Learned estimates of DFT results for materials that may not exist (not first-principles results).

When NbNiAs8 in P-31c is calculated with ML-DFT (r2SCAN), the shear modulus G is 70 GPa.
When the (001) surface of MoC2 in P2/m is calculated with ML-RPBE, the RPBE adsorption energy of OH is -0.13 eV.